* Sm3Ga3Sb4 (space group I-43d), (110) surface: ML-r²SCAN (remark: 4f levels left out) ionization potential 4.41 eV
* AgAlSe<sub>2</sub> (space group No. 122), (110) face: ML-r2SCAN+rVV10 ionization potential 6.10 eV
* SrY<sub>2</sub>Ge<sub>4</sub>O<sub>12</sub> (space group No. 67), (001) face: ML-r²SCAN ionization potential 5.30 eV
* Cs<sub>2</sub>KAlF<sub>6</sub> (space group No. 99), (110) face: ML-r²SCAN ionization potential 6.67 eV
* ZrHf<sub>3</sub>O<sub>8</sub> (space group No. 164), (0001) face: ML-r²SCAN ionization potential 7.50 eV
* Y<sub>3</sub>BiSb<sub>2</sub>S<sub>3</sub>O<sub>6</sub> (space group No. 227), (100) face: ML-r²SCAN ionization potential 4.40 eV
* Mn<sub>4</sub>SiTe<sub>2</sub> (space group No. 139), (101) face: ML-r2SCAN+rVV10 ionization potential 4.82 eV
* KNaMg2P2 (space group P4mm), (110) surface: ML-r²SCAN ionization potential 3.28 eV
* NaHfReN<sub>4</sub> (space group No. 166), (0001) face: ML-r2SCAN+rVV10 ionization potential 4.48 eV
* CaMg<sub>14</sub>ZnO<sub>16</sub> (space group No. 123), (102) face: ML-r²SCAN ionization potential 4.61 eV
* Y<sub>4</sub>HfTa<sub>4</sub>Ti<sub>3</sub>N<sub>16</sub> (space group No. 14), (10-3) face: ML-r²SCAN ionization potential 4.84 eV
* Hf<sub>2</sub>N<sub>2</sub>Te (space group No. 71), (112) face: ML-r²SCAN ionization potential 4.91 eV
* Cu<sub>2</sub>MnGeS<sub>4</sub> (space group No. 31), (120) face: ML-r2SCAN+rVV10 ionization potential 5.21 eV
* MoO<sub>3</sub> (space group No. 227), (100) face: ML-r2SCAN+U ionization potential 8.33 eV
* GdGaO3 (space group P63cm), (11-20) surface: ML-r²SCAN ionization potential 5.95 eV
* Ra<sub>2</sub>P<sub>2</sub>S<sub>6</sub> (space group No. 164), (0001) face: ML-r2SCAN+rVV10 ionization potential 5.66 eV
* HgH<sub>2</sub>S (space group No. 12), (10-1) face: ML-r2SCAN+rVV10 ionization potential 5.51 eV
* Bi<sub>2</sub>OF<sub>4</sub> (space group No. 166), (10-10) face: ML-r2SCAN+rVV10 ionization potential 6.91 eV
* CaRh<sub>2</sub>O<sub>4</sub> (space group No. 227), (311) face: ML-GGA-PBEsol ionization potential 3.84 eV
* SrIn3GeP9 (space group P21/c), (110) surface: ML-r2SCAN+rVV10 ionization potential 4.63 eV
* C<sub>2</sub>H<sub>6</sub>O<sub>6</sub>S<sub>2</sub>Zn (space group No. 9), (010) face: ML-r2SCAN+rVV10 ionization potential 6.28 eV
* CoGa3O6 (space group P21/m), (100) surface: ML-r²SCAN ionization potential 6.46 eV
* Mg<sub>13</sub>Se<sub>9</sub>S<sub>6</sub> (space group No. 4), (001) face: ML-r2SCAN+rVV10 ionization potential 5.96 eV
* Er<sub>2</sub>(SeO<sub>3</sub>)<sub>3</sub> (space group No. 2), (111) face: ML-r²SCAN (remark: 4f levels left out) ionization potential 6.64 eV
* Ca<sub>2</sub>FeOsO<sub>6</sub> (space group No. 14), (100) face: ML-r2SCAN+U ionization potential 4.82 eV
* RbScW<sub>2</sub>O<sub>8</sub> (space group No. 164), (01-11) face: ML-r²SCAN ionization potential 7.51 eV
* ScBiAu<sub>4</sub>Se<sub>3</sub>S<sub>6</sub> (space group No. 2), (001) face: ML-r2SCAN+rVV10 ionization potential 5.72 eV
* SrHfS<sub>3</sub> (space group No. 62), (210) face: ML-r2SCAN+D4 ionization potential 6.02 eV
* ScSr<sub>2</sub>O(AsO<sub>4</sub>) (space group No. 140), (112) face: ML-r²SCAN ionization potential 3.52 eV
* ZnCu<sub>2</sub>GeS<sub>4</sub> (space group No. 33), (100) face: ML-r²SCAN ionization potential 5.32 eV
* As<sub>2</sub>Ag<sub>2</sub>ThTe<sub>4</sub> (space group No. 55), (010) face: ML-r²SCAN ionization potential 5.00 eV
* NaGeSiN<sub>3</sub> (space group No. 4), (001) face: ML-r2SCAN+rVV10 ionization potential 5.07 eV